The numbers that follow are not calculations or measurements: all are machine-learned estimates of what the specified method would give. Some random noise has been added.

For a defect pair in SiGe with Ba occupying one Si site next to one Mn atom in place of a host Si atom (remark: all defects neutral), surrogate HSE06 gives the defect-defect binding energy as about 1.09 eV.
In surrogate HSE06, the pair binding energy (neutral charge states, negative if unbound) associated with Nb occupying one Ge site paired with the Re_Si substitutional defect at nearest-neighbour distance in SiGe, ordered as zinc blende (the real alloy is random) is 2.8 eV.
Based on surrogate HSE06, the interstitial trapping energy (energy before capture minus energy after, neutral charge states throughout) for Ge containing a single C interstitial attached to a vacancy whose nearest neighbours include two Si is estimated at 5.2 eV.
Based on surrogate HSE06, the interstitial trapping energy for the vacancy-centred SbV cluster in Si (Fd-3m) with interstitial Cu attached (remark: all defects neutral) is estimated at 3.71 eV.
The predicted defect-defect binding energy for one Al atom in an interstitial position paired with one Ta atom in an interstitial position at nearest-neighbour distance in Si (Fd-3m) (remark: all defects neutral), using surrogate HSE06, is 0.8 eV.
